Neural-network predictions for real and hypothetical materials

Calculations on orthorhombic Ca3 In2 Ir4 (space group Pca21, No. 29) with ML-DFT (r2SCAN) yield a ρλ along the most favorable axis of 18.5 ×10⁻¹⁶ Ω m².

With ML-DFT (r2SCAN), we obtain for La2RhPt4Sn2 (space group I4/mmm) a ρλ along the most favorable axis of 15.2 ×10⁻¹⁶ Ω m².

Calculations on orthorhombic Co1 P1 Zr3 (space group Cmcm, No. 63) with ML-DFT (r2SCAN) yield a ρλ along the most favorable axis of 16.7 ×10⁻¹⁶ Ω m².

Calculations on Ba2CoO (space group R3m) with ML-r2SCAN+rVV10 yield a ρλ along the most favorable axis of 38.6 ×10⁻¹⁶ Ω m².

With ML-DFT (r2SCAN), we obtain for rhombohedral Co5 Li5 Pt4 (space group R-3m, No. 166) a ρλ along the most favorable axis of 12.1 ×10⁻¹⁶ Ω m².

Calculations on TaMoSe2S2 (space group P2/c) with ML-DFT (r2SCAN) yield a ρλ along the most favorable axis of 21.8 ×10⁻¹⁶ Ω m².

Calculations on Ba8Mg5AgOsPd12 (space group P-4) with ML-DFT (r2SCAN) yield a ρλ along the most favorable axis of 36.8 ×10⁻¹⁶ Ω m².

Calculations on V3Mo2Ru (space group P4/mmm) with ML-DFT (r2SCAN) yield a ρλ along the most favorable axis of 8.4 ×10⁻¹⁶ Ω m².

With ML-DFT (r2SCAN), we obtain for orthorhombic Ni2 Pd1 Sb1 (space group Immm, No. 71) a ρλ along the most favorable axis of 7.2 ×10⁻¹⁶ Ω m².

With ML-DFT (r2SCAN), we obtain for orthorhombic Co1 Cr1 Ga1 Ru1 (space group Imm2, No. 44) a ρλ along the most favorable axis of 40.1 ×10⁻¹⁶ Ω m².

With ML-DFT (r2SCAN), we obtain for HfZrCu2 (space group Pmmn) a ρλ along the most favorable axis of 14.8 ×10⁻¹⁶ Ω m².

With ML-DFT (r2SCAN), we obtain for rhombohedral Au1 W7 Y2 (space group R32, No. 155) a ρλ along the most favorable axis of 17.9 ×10⁻¹⁶ Ω m².

With ML-DFT (r2SCAN), we obtain for orthorhombic Ga2 Mo1 Ti8 (space group Immm, No. 71) a ρλ along the most favorable axis of 21.1 ×10⁻¹⁶ Ω m².

With ML-DFT (r2SCAN), we obtain for Ni4InBi (space group P-1) a ρλ along the most favorable axis of 12.3 ×10⁻¹⁶ Ω m².

With ML-DFT (r2SCAN), we obtain for tetragonal Hf4 Sb1 Te2 (space group I-42d, No. 122) a ρλ along the most favorable axis of 26.0 ×10⁻¹⁶ Ω m².

Calculations on tetragonal Ag1 Ba2 Ge4 Pd3 (space group P-4m2, No. 115) with ML-DFT (r2SCAN) yield a ρλ along the most favorable axis of 11.7 ×10⁻¹⁶ Ω m².